Estimates, from a fitted model

# ML-estimated lattice part of the thermal conductivity [W/(m K)]; ML-estimated Debye temperature θ_D [K]; ML-estimated linear thermal expansion coefficient [10⁻⁶/K]; ML-estimated thermal conductivity [W/(cm K)]
Ta0.98Cr0.02Ge, 4.93 327 8.9 0.105
DySnRu, 4.05 268 11.1 0.073
Fe12Tm2P7, 5.7 457 11.9 0.0320
Ca2EuP2 (I4/mmm), 3.10 312 14.1 0.0337
GaO, 21.2 375 7.7 0.201
Ca3.08Sm0.92Bi3 (I-43d), 1.31 194 15.6 0.0100
OsBi2O, 3.21 164 10.6 0.079
Ir0.89Ni0.11As3, 11.1 341 7.1 0.117
LiFe4Sn12, 1.58 269 17.8 0.091
AgCd2InS4, 1.81 209 4.0 0.0200
Sn0.9333Pb0.0491Se, 0.70 192 17.1 0.0110
Cd2PrSb2, 1.83 197 14.1 0.0191
GaP0.933Sb0.067, 38.0 424 5.1 0.298
Rh3Sb, 4.17 312 11.2 0.184
SiTeS, 3.27 165 15.1 0.0343
Cr2.25Rh0.75B4, 25.5 739 9.4 0.186
Li2EuSe2, 2.98 276 19.3 0.0292
CeNi1.72As1.4P0.6, 4.60 317 14.6 0.058
Cu0.01Bi2O0.98Te1.02Se (R-3m), 0.70 166 16.6 0.0062
Mn0.72Fe0.28S, 3.77 287 9.6 0.0253
NbFeSn, 6.1 346 9.8 0.080
BaN, 1.91 191 18.4 0.0180
InCoNb, 6.5 330 9.9 0.069
Tm3Ni13Mg2, 6.1 358 12.6 0.279
InAgGeBi4Se9, 0.442 171 14.8 0.00437
MgNb(PdP)2, 3.96 308 11.6 0.0343
LuNi0.7Co0.3Sb (F-43m), 3.88 296 11.1 0.0272
Mn2YO2, 6.5 411 13.0 0.0471
Tl0.128Ga0.032Cu0.6Al0.24, 1.47 299 18.3 0.483
Sr3Bi6PbSe13, 0.75 184 16.6 0.0066
Li5Ce3CuSn4, 2.35 260 18.6 0.0146